Machine-learning estimates, not calculations

Task: estimate the estimated r²SCAN+rVV10 result for the Pm-3m TmAu (100)/Pca2_1 HfO2 (110) interface (remark: this method failed a lab check: work of separation).
Answer: work of separation 2.24 J/m²

Q: What does estimated r²SCAN+rVV10 give for the Pm-3m Fe4N (111)/I4/mmm Sr2TiO4 (001) interface (remark: this method failed a lab check: work of separation)?
A: The work of separation is 1.42 J/m².

Q: What does estimated r²SCAN+rVV10 give for the P-6m2 LiPd (0001)/P-62m Pd2Si (11-21) interface?
A: The work of separation is 2.88 J/m².

Task: estimate the estimated r²SCAN+rVV10 result for the Fddd SrN6 (011)/Pnma LaYO3 (100) interface.
Answer: work of separation 1 J/m²

Q: What does estimated r²SCAN+rVV10 give for I4/mcm Mo2B(101) on P4/mmm MnPt(001)?
A: The work of separation is 4.55 J/m².

Task: estimate the estimated r²SCAN+rVV10 result for the I4/mmm In (110)/R-3m B (01-12) interface (remark: this method failed a lab check: work of separation).
Answer: work of separation 2.22 J/m²

Task: estimate the estimated r²SCAN+rVV10 result for a Nb (110) coating on tungsten carbide-type MoC (10−11) (remark: this method has passed no lab check, and failed one on pairs that react).
Answer: work of separation 4.73 J/m²

Task: estimate the estimated r²SCAN+rVV10 result for Pm-3m SmRh(100) on P-1 HfZrO4(001) [baddeleyite (001)] (remark: this method failed a lab check: work of separation).
Answer: work of separation 2.09 J/m²

Task: estimate the estimated r²SCAN+rVV10 result for the Pnma Fe3C (110)/P4/mbm V3B2 (110) interface.
Answer: work of separation 5.59 J/m²

Q: What does estimated r²SCAN+rVV10 give for Fd-3m HfMo2(110) on P63/mmc Ti2GaC(10-10)?
A: The work of separation is 3.53 J/m².

Task: estimate the estimated r²SCAN+rVV10 result for the Fm-3m HoTe (100)/P6/mmm NdGa2 (0001) interface.
Answer: work of separation 1.58 J/m²

Task: estimate the estimated r²SCAN+rVV10 result for the P-62m Pd2Si (10-10)/Pm-3m NdZn (110) interface.
Answer: work of separation 2.9 J/m²

Task: estimate the estimated r²SCAN+rVV10 result for I4/mmm WSi2(110) on P6/mmm YbSi2(10-11).
Answer: work of separation 2.25 J/m²

Q: What does estimated r²SCAN+rVV10 give for the Pm-3m MgAu (111)/Fd-3m LaNi2 (111) interface?
A: The work of separation is 2.25 J/m².

Task: estimate the estimated r²SCAN+rVV10 result for the P6_3/mmc Mg (0001)/Pm-3m ScRh3 (110) interface.
Answer: work of separation 3.29 J/m²

Task: estimate the estimated r²SCAN+rVV10 result for C2/c Ta6S(100) on Fd-3m Ge(111) (remark: this method failed a lab check: work of separation).
Answer: work of separation 2.67 J/m²